Surrogate-model predictions

Task: estimate the ML-HSE06 result for the Zn_Ga-O_i pair in monoclinic Ga2O3.
Answer: binding energy (positive if they attract) (between neutral defects) 1.29 eV

Q: What does surrogate HSE06 give for a complex of Mg in place of one W atom and a Re_W substitution in 2H-WSe2 [P63/mmc]?
A: The fixed-charge binding energy (q = -2) is 1.3 eV.

Q: What does surrogate HSE06 give for Se on O's site next to interstitial K in anatase TiO2 [I41/amd]?
A: The binding energy for Se_O(+6) + K_i(+1) → Se_O–K_i(+7) is -0.52 eV.

Q: What does surrogate HSE06 give for the nearest-neighbour configuration of one Ga atom in place of a host O atom and Sr at a site normally held by Zr in monoclinic ZrO2?
A: The binding energy (attraction positive) for Ga_O(+5) + Sr_Zr(0) → Ga_O–Sr_Zr(+5) is 1.39 eV.

Task: estimate the ML-predicted HSE06 result for a Ba atom occupying a Hf site paired with Cd substituting for Hf in HfO2 [Pca21].
Answer: complex binding energy for total charge 0 1.21 eV

Q: What does ML-predicted HSE06 give for one Ta atom in place of a host Zr atom in the first coordination shell of Fe at a site normally held by Hf in HfZrO4 [Pc] (an ordered alloy)?
A: The binding energy (positive if they attract) (Fe_Hf(-1) + Ta_Zr(+1) → Fe_Hf–Ta_Zr(0)) is 0.26 eV.

Task: estimate the ML-estimated HSE result for bromine at the oxygen position complexed with a vanadium interstitial defect in cubic scandium oxide [Ia-3].
Answer: association energy ((Br_O-vanadium_i)′ from Br_O′ + vanadium_i×, energy released on pairing) 0.73 eV

Q: What does estimated HSE06 give for the Fe_Al-V_N pair in wurtzite AlN?
A: The neutral-state association energy is 2.61 eV.